Q: What does ML-r²SCAN give for non-crystalline Zr18.5Al15.6La2.2O63.7 (remark: a learned potential made the glass)?
A: The zero-frequency dielectric constant is 18.

Task: estimate the ML-r²SCAN result for amorphous Hf76Mg24 oxide (remark: a learned potential made the glass).
Answer: zero-frequency dielectric constant 18

Q: What does ML-r²SCAN give for non-crystalline La–Si–O–N (37.6 at.% La, 3.7 at.% Si, 48.1 at.% O and 10.6 at.% N) (remark: a learned potential made the glass)?
A: The zero-frequency dielectric constant is 27.

Q: What does ML-r²SCAN give for non-crystalline Sn22.2Ta9.5O68.3 (remark: a learned potential made the glass)?
A: The zero-frequency dielectric constant is 16.

Q: What does ML-r²SCAN give for amorphous Sn79Si14S4Zn3 oxide (remark: a learned potential made the glass)?
A: The zero-frequency dielectric constant is 13.

Q: What does ML-r²SCAN give for amorphous Zr91Ta9 oxide (remark: a learned potential made the glass)?
A: The zero-frequency dielectric constant is 24.

Q: What does ML-r²SCAN give for amorphous Y83Al17 oxide (remark: a learned potential made the glass)?
A: The zero-frequency dielectric constant is 17.

Q: What does ML-r²SCAN give for non-crystalline B18Si12.6Ca4.2Al3.4O61.7 (remark: a learned potential made the glass)?
A: The zero-frequency dielectric constant is 4.9.